Ni5Rh6 in P1, (010) surface / ML-r2SCAN / adsorption energy of F by r2SCAN -0.54 eV
copper manganese sulfide (CuMnS4) in P2_1/c, no. 14, (010) slab / ML-r2SCAN / adsorption energy of H by r2SCAN 0.15 eV
CsIn2AsS2 in Cc, no. 9, (001) slab / ML-r2SCAN / adsorption energy of CH3 by r2SCAN 1.40 eV
intermetallic NdAg2Al2 in P4/nmm, no. 129, (111) slab / an ML model of the study of adsorption in HSE06 (starting from r2SCAN's structures) / adsorption energy of HCOO by HSE06 -2.97 eV
intermetallic Ru2ZnSn in P4/mmm, no. 123, (110) slab / ML-RPBE / adsorption energy of H by RPBE -0.51 eV
Mg2IrSn in P63/mmc, (0001) surface / ML-r2SCAN / adsorption energy of HCOO by r2SCAN -2.97 eV
NaSiBO4 in I-4, no. 82, (100) slab / an ML model of the study of adsorption in HSE06+D4 (starting from r2SCAN's structures) / adsorption energy of H by HSE06+D4 0.77 eV
Mg2CoSi5B2 in P4/mbm, no. 127, (110) slab / ML-r2SCAN / adsorption energy of N by r2SCAN -1.12 eV
calcium iron ruthenium arsenide (CaFeRuAs2) in I-4m2, no. 119, (114) slab / ML-RPBE / adsorption energy of H by RPBE -0.23 eV
Na4NpSe5 in I4/m, (110) surface / an ML model of the study of adsorption in HSE06+D4 (starting from r2SCAN's structures) / adsorption energy of H by HSE06+D4 -0.16 eV
intermetallic Mo2RhPt6 in C2/m, no. 12, (100) slab / ML-RPBE / adsorption energy of NH2 by RPBE -0.08 eV
AgSnAsS in R3m, no. 160, (0001) slab / ML-RPBE / adsorption energy of C by RPBE 4.59 eV
CaAu2GaSn in P4/nmm, (102) surface / an ML model of the study of adsorption in HSE06+D4 (starting from r2SCAN's structures) / adsorption energy of Cl by HSE06+D4 -1.74 eV
strontium iridium oxide (SrIrO3) in Pnma, no. 62, (010) slab / ML-r2SCAN / adsorption energy of H by r2SCAN -1.07 eV
manganese iron phosphide (MnFeP2) in Pmc2_1, no. 26, (110) slab / an ML model of the study of adsorption in HSE06 (starting from r2SCAN's structures) / adsorption energy of H by HSE06 -0.26 eV
intermetallic Ni2Au3Pd in Fd-3m, no. 227, (100) slab / an ML model of the study of adsorption in HSE06 (starting from r2SCAN+rVV10's structures) / adsorption energy of O by HSE06 1.99 eV
intermetallic Sr8PdCu2 in C2/m, no. 12, (101) slab / ML-BEEF-vdW, on RPBE's structures / adsorption energy of OOH by BEEF-vdW 1.02 eV
titanium oxide (Ti5O) in C2/m, no. 12, (131) slab / ML-r2SCAN / adsorption energy of F by r2SCAN -3.03 eV
MgCoS2 in Pna21, (010) surface / an ML model of the study of adsorption in HSE06 (starting from r2SCAN+rVV10's structures) / adsorption energy of S by HSE06 0.58 eV
intermetallic FeRhBi4 in P-1, no. 2, (001) slab / ML-RPBE / adsorption energy of S by RPBE -0.09 eV
K2Sr3SnBi2Te9 in P2_1/m, no. 11, (001) slab / ML-r2SCAN / adsorption energy of H by r2SCAN 0.53 eV
gallium rhodium sulfide (GaRh2S4) in C2/m, no. 12, (010) slab / ML-RPBE / adsorption energy of CO by RPBE -1.04 eV
HP4O4 in P4/nbm, no. 125, (110) slab / ML-r2SCAN / adsorption energy of OH by r2SCAN 0.65 eV
zirconium telluride (Zr7Te12) in P-1, no. 2, (121) slab / ML-r2SCAN / adsorption energy of O by r2SCAN -1.11 eV
Ti8Zn11Fe7Co7Pt5 in Pm, no. 6, (001) slab / ML-RPBE / adsorption energy of H by RPBE -0.31 eV
cesium potassium copper antimonide (CsK2Cu3Sb2) in R-3m, no. 166, (0001) slab / ML-r2SCAN / adsorption energy of O by r2SCAN 0.70 eV
zinc cadmium telluride (ZnCd7Te8) in F-43m, no. 216, (110) slab / an ML model of the study of adsorption in HSE06+D4 (starting from r2SCAN+rVV10's structures) / adsorption energy of CO by HSE06+D4 -0.37 eV
W5NiP12 in P1, (001) surface / ML-RPBE / adsorption energy of CO by RPBE -1.16 eV
Pr4As3Se in Cmmm, (111) surface / an ML model of the study of adsorption in HSE06 (starting from r2SCAN's structures) / adsorption energy of CO by HSE06 -0.55 eV
barium dicarbide in Cmmm, no. 65, (010) slab / ML-r2SCAN / adsorption energy of H by r2SCAN 0.22 eV
titanium vanadium zinc carbide (TiVZnC) in P6_3mc, no. 186, (0001) slab / ML-RPBE / adsorption energy of OH by RPBE -2.29 eV
CsCuPTe2Se in P2_1/c, no. 14, (101) slab / an ML model of the study of adsorption in HSE06 (starting from r2SCAN's structures) / adsorption energy of C by HSE06 4.57 eV